{"formula": "As6 Cr1 Si12", "sg": "R-3", "xc": "ML-r2SCAN", "Young's modulus of elasticity [GPa]": 70}
{"formula": "P63/mmc ScTe(10-10) on R-3 Pd20Te7(11-20)", "xc": "ML-r2SCAN+rVV10", "ΔΦ (film relative to the substrate) [eV]": -1.19}